# Machine-learning estimates (not first-principles results)

ML-r2SCAN run on Ba2IrCu in #160 finished: bulk resistivity at room temperature = 28.2 uOhm cm